These notes report only estimates from a machine-learned model of what the named methods would give, not calculations or measurements. Some random noise has been added.

ML-HSE06 defect-pair binding energy (all species neutral, positive for attraction) for the nearest-neighbour pair of substitutional Au on the Ge site and one Ni atom in an interstitial position in SiGe, ordered as zinc blende (the real alloy is random): 1.23 eV.
Method: ML-r2SCAN; property: relaxed interfacial work of separation; structure: the W(110)/ScB2(10-11) (aluminium diboride structure) interface with an amount of O equivalent to 0.83 ML (remark: not checked against measurements); value: about 1.1 J/m2.
Density functional theory with ML-r2SCAN puts the interfacial dopant segregation energy for one Bi atom in place of a host Si atom at an interface site in the ZrSi2/SiGe(110) stack (remark: an idealized interface) at -1.6 eV.
[ML-HSE06] The defect-defect binding energy for a complex of the Pd_i defect and Ge substituting for Si at nearest-neighbour separation in silicon (remark: all defects neutral) is 0.28 eV.
For the best-site segregation energy for the Ti2Cu3/Si(001) heterointerface hosting the Be_Si substitutional defect (remark: an idealized interface), the ML-r2SCAN value is -2.6 eV.
ML-r2SCAN puts the segregation energy for an interstitial Nb atom at the buried interface of Mo-covered SiGe(110) (remark: an idealized interface) at about -3.2 eV.
ML-HSE06 | an interstitial Hf atom bound to a monovacancy with one Se substituted in its first shell in Si (remark: all defects neutral) | binding energy of the added interstitial | about 3.0 eV
Checked the ML-r2SCAN work of separation (relaxed separated slabs minus the joined interface, per unit area, with the impurity on its preferred side) for the Pt(001)/wurtzite-type ZnO(10-10) interface with 7.2e14 S atoms per square centimetre (remark: not checked against measurements) and got 0.3 J/m2.
